Estimates only: a machine-learned model predicted what each named method would give, and no value below is a calculation or measurement. Some random noise has been added.

Based on ML-estimated HSE06, the association energy (energy released on pairing, with all species neutral) for the nearest-neighbour pair of the Ni_i defect and C occupying one W site in bulk 2H-WSe2 is estimated at 3.08 eV.
Next is a vacancy left by a missing Sb atom in GaSb (F-43m) after capturing Nb at an interstitial site, where ML-estimated HSE06 puts the association energy (energy released on pairing, with all species neutral) at 2.2 eV.
Within ML-estimated r2SCAN, the interfacial dopant segregation energy for substitutional P at the plane of contact between ScAg and Si(110) (remark: an idealized interface) comes to about -1.5 eV.
In the case of an interface holding a sheet density of 7.8e14 Cl atoms per cm² between Mo(110) and ZrO2(210) (polar orthorhombic hafnia structure) (remark: this method failed a lab check: a work of adhesion's change between two substrates), the relaxed work of separation from ML-estimated r2SCAN+rVV10 is 0.6 J/m².
The ML-estimated HSE06 functional places the pair stabilization energy (energy saved by combining two neutral defects into a neutral complex) for zinc-blende CdTe with the Sc_i defect sitting right next to the In-on-Cd substitution at 0.9 eV.
The ML-estimated HSE06 number for the pair stabilization energy (energy saved by combining two neutral defects into a neutral complex) of the Hf_i defect paired with a substitutional Pd atom at nearest-neighbour distance in germanium is 2.2 eV.
The relaxed separation work for a film of Pd(001) on Sr-ended orthorhombic perovskite-type SrSnO3(010) with 12.3 Ti atoms per square nanometre at the interface (remark: this method failed a lab check: a work of adhesion's change between two substrates), according to ML-estimated r2SCAN+rVV10, is 2.6 J/m².
